The numbers that follow are not calculations or measurements: all are machine-learned estimates of what the specified method would give. Some random noise has been added.

Based on surrogate HSE06, the binding energy (positive if they attract) (between neutral defects) for the complex formed by a substitutional iron impurity at the aluminum site and fluorine at an interstitial site in θ-Al₂O₃ is estimated at 1.5 eV.
In the case of a H–F defect pair ($\mathrm{H_{O}}$–$\mathrm{F_{i}}$) in alpha-alumina, the binding energy (positive if they attract) (between neutral defects) from surrogate HSE06 is about 3.47 eV.
Question: For a Pd–Cu defect pair (Pd(Zn)–Cu(i)) in zinc-blende ZnS, what is the complex binding energy (neutral defects, isolated defects minus complex) in surrogate HSE06? Answer: 1.5 eV.
Our surrogate HSE06 estimate of the binding energy Eb (energy cost of separating the pair) for neutral pair from neutral constituents for the S_As-Nb_Al complex in zinc-blende AlAs (No. 216) is about 0.90 eV.
The surrogate HSE06 prediction for the complex binding energy (neutral defects, > 0 is attractive) of a H–Au defect pair (H$_\text{i}$–Au$_\text{Al}$) in rhombohedral perovskite LAO is 4.8 eV.
Here the binding energy (positive if they attract) (between neutral defects) for a complex of H replacing O and Te replacing O in beta-gallium oxide is given by surrogate HSE06 as -0.22 eV.
This section concerns a S–Mn defect pair (S$_{\mathrm{N}}$–Mn$_{\mathrm{i}}$) in h-boron nitride, whose complex binding energy (positive = bound) for neutral defects in surrogate HSE06 is about 1.2 eV.
For Na at an interstitial site complexed with Zr at an interstitial site in θ-Al2O3 (C2/m), the association energy (neutral pair from neutral constituents, > 0 is attractive) at the surrogate HSE06 level of theory is 0.2 eV.
The surrogate HSE06 value of the E<sub>b</sub> (positive means attraction) for neutral pair from neutral constituents for Ag on Hf's site next to Na on Hf's site in monoclinic HfO2 (P21/c) is about -0.1 eV.
Result for the Te_Se substitutional defect directly beside copper on the W sublattice in 1L-WSe2, surrogate HSE06 level, binding energy (cost of moving the two defects far apart, all species neutral): about 0.81 eV.
With surrogate HSE06, the neutral-state binding energy for a defect pair in 1L-MoSe2 with the Pd_Mo substitutional defect next to the manganese adatom is 2.9 eV.
Here the pairing energy (neutral defects, energy released on pairing) for a nearest-neighbor Cl_{i}–Pt_{i} pair in wurtzite gallium(III) nitride is given by surrogate HSE06 as about 2.26 eV.
This section concerns the P–Ag complex (P_Si–Ag_i) in sinoite (Si2N2O), whose pair binding energy (> 0 is attractive) for neutral defects in surrogate HSE06 is 1.2 eV.
Entry for the vacancy-magnesium pair (v_O–Mg_Sn) in rutile SnO2 (P42/mnm, No. 136): surrogate HSE06 complex binding energy for neutral defects (positive if bound) = 3.2 eV.
For reference, the surrogate HSE06 binding energy (positive if they attract) (between neutral defects) for the Na–W complex (Na_{Ge}–W_{i}) in tetragonal GeO2 is 9.2 eV.
The complex binding energy for neutral defects (> 0 is attractive) that surrogate HSE06 assigns to the complex formed by a selenium substitutional on oxygen and a zirconium substitutional on lanthanum in A-La2O3 is -0.06 eV.
The value we adopt for the surrogate HSE06 association energy (energy cost of separating the pair) for neutral defects of Cr on Mo's site next to interstitial W in 2H-MoS2 (P63/mmc) is about 0.9 eV.
Method: surrogate HSE06; property: pairing energy (neutral pair from neutral constituents, energy cost of separating the pair); structure: Li(i)–Ti(i) in α-quartz GeO2 (P3121); value: 0.9 eV.
